Estimates for ideal, clean interfaces

compound & theory & remark & ideal work of separation [J/m^2] \\
\hline
Al$_{2}$O$_{3}$(0001) (R$\bar{3}$c) covered by Re(10$\bar{1}$0) (P6$_{3}$/mmc) & estimated r2SCAN+rVV10 & this method failed a lab check: work of separation & 1.74 \\
ScAlO$_{3}$(001) (Pnma) covered by LuRh$_{2}$(110) (Fd$\bar{3}$m) & estimated r2SCAN+rVV10 & this method failed a lab check: work of separation & 2.05 \\
Cu$_{3}$VS$_{4}$(110) (P$\bar{4}$3m) covered by Pd$_{4}$S(001) (P$\bar{4}$2$_{1}$c) & estimated r2SCAN+rVV10 & this method failed a lab check: work of separation & 1.95 \\
ScAs(100) (Fm$\bar{3}$m) covered by NdCd(110) (Pm$\bar{3}$m) & estimated r2SCAN+rVV10 & - & 1.46 \\
Na$_{3}$OCl(110) (Pm$\bar{3}$m) covered by ZnF$_{2}$(110) (P4$_{2}$/mnm) & estimated r2SCAN+rVV10 & - & 0.69 \\
Nb(110) (Im$\bar{3}$m) covered by Li(111) (Im$\bar{3}$m) & estimated r2SCAN+rVV10 & - & 1.81 \\
PrMg(100) (Pm$\bar{3}$m) covered by Be(0001) (P6$_{3}$/mmc) & estimated r2SCAN+rVV10 & - & 2.34 \\
SrTiN$_{2}$(001) (P4/nmm) covered by Cu$_{3}$TaS$_{4}$(100) (P$\bar{4}$3m) & estimated r2SCAN+rVV10 & - & 1.28 \\
Fm-3m Co(111) on Pm-3m FeNi3(111) & estimated r2SCAN+rVV10 & - & 5.23 \\
HfSe$_{2}$(0001) (P$\bar{3}$m1) covered by YB$_{2}$(10$\bar{1}$1) (P6/mmm) & estimated r2SCAN+rVV10 & this method failed a lab check: work of separation & 0.96 \\
AgMg(110) deposited on fluorite-structured ThO$_{2}$(111) & estimated r2SCAN+rVV10 & this method failed a lab check: a work of adhesion's change between two substrates & 0.84 \\
TaGe$_{2}$(10$\bar{1}$0) (P6$_{2}$22) covered by PtAl(110) (P2$_{1}$3) & estimated r2SCAN+rVV10 & - & 3.45 \\